Machine-learning estimates, not calculations

Calculations on the I4/mmm NbGa3(101)/C2/m Ga4GeO8(001) interface with ML-r2SCAN+rVV10 (remark: this method failed a lab check: work of separation) yield a work of separation of 1.77 J/m².
With ML-r2SCAN+rVV10, we obtain for I4/mmm La2BiO2(103) on P-4m2 Si3Ge(110) [diamond structure (100)] (remark: this method failed a lab check: work of separation) a work of separation of 1.38 J/m².
Calculations on the Fd-3m LuIr2(111)/Pna21 ZnSiN2(100) interface with ML-r2SCAN+rVV10 (remark: this method failed a lab check: work of separation) yield a work of separation of 2.8 J/m².
With ML-r2SCAN+rVV10, we obtain for the P63/mmc Cr2AlC(0001)/P4132 Ta3Al2C(100) interface a work of separation of 4.87 J/m².
Calculations on the Pnma SnSe(100)/C2/c ZnSiO3(100) interface with ML-r2SCAN+rVV10 yield a work of separation of 0.82 J/m².
Calculations on the P2/c Lu2WO6(100)/Fm-3m LaN(100) interface with ML-r2SCAN+rVV10 yield a work of separation of 1.47 J/m².
With ML-r2SCAN+rVV10, we obtain for Cmcm VB(010) on P4/nmm LaCuOSe(100) (remark: this method failed a lab check: work of separation) a work of separation of 2.11 J/m².
With ML-r2SCAN+rVV10, we obtain for the Im-3m Mo(110)/Fm-3m AcH2(110) interface a work of separation of 1.67 J/m².